# A fitted model's guesses (not simulated directly)

With ML-r2SCAN+rVV10, we obtain for La4Cu2TeS [P2/m] a v_t of 1.91 km/s.

With ML-DFT-r2SCAN, we obtain for CaSc2Cd2Cu6Ag4 [P-6] a v_t of 1.90 km/s.

Calculations on Mg2TaPt3Bi3 [Pmmn] with ML-DFT-r2SCAN yield a v_t of 1.70 km/s.

With ML-DFT-r2SCAN, we obtain for GaTaO4 [C2/m] a v_t of 3.09 km/s.

With ML-r2SCAN+rVV10, we obtain for Ir2Se3S3O8 [P1] a v_t of 2.00 km/s.

With ML-r2SCAN+rVV10, we obtain for C14H8CuBr4N4O4 [P-1] a v_t of 1.75 km/s.

With ML-DFT-r2SCAN, we obtain for Ca5Mg5Ni3Pt2 [P3m1] a v_t of 2.21 km/s.

Calculations on La3Zn2Cu4Ge3As2P [Pm] with ML-DFT-r2SCAN yield a v_t of 2.62 km/s.

With ML-DFT-r2SCAN, we obtain for TiIrC [P-62m] a v_t of 3.42 km/s.

With ML-r2SCAN+U, we obtain for Pb4CrTaO8 [Cmmm] a v_t of 2.11 km/s.

With ML-DFT-r2SCAN, we obtain for SmMnHf [Pnma] a v_t of 1.97 km/s.

Calculations on La7Sc8TlS7O16 [R3m] with ML-DFT-r2SCAN yield a v_t of 2.98 km/s.

With ML-DFT-r2SCAN, we obtain for Sr2Zr2CSb2 [I4/mmm] a v_t of 2.58 km/s.

Calculations on LaFeAl2 [Cmcm] with ML-DFT-r2SCAN yield a v_t of 2.86 km/s.

Calculations on BaCa3Rh [Pm-3m] with ML-DFT-r2SCAN yield a v_t of 2.05 km/s.

With ML-DFT-r2SCAN, we obtain for Ti6AuZn5 [Cmm2] a v_t of 2.80 km/s.

Calculations on Ca2CuAu3Ga4 [P-62m] with ML-DFT-r2SCAN yield a v_t of 1.63 km/s.

With ML-DFT-r2SCAN, we obtain for ScPd7 [Fm-3m] a v_t of 2.28 km/s.

Calculations on Mg13GeO12 [R-3m] with ML-DFT-r2SCAN yield a v_t of 5.52 km/s.

Calculations on HoGa6Fe4Co2 [Pmn2_1] with ML-DFT-r2SCAN yield a v_t of 2.81 km/s.

Calculations on Mg2Pd2Ga3 [C2/m] with ML-DFT-r2SCAN yield a v_t of 2.54 km/s.

With ML-r2SCAN+U, we obtain for GaMoO3 [C2/c] a v_t of 2.79 km/s.

With ML-DFT-r2SCAN, we obtain for Cu3SnO4 [I-42m] a v_t of 2.06 km/s.

With ML-r2SCAN+rVV10, we obtain for Er7BiSb2N2 [I4/mmm] a v_t of 2.11 km/s.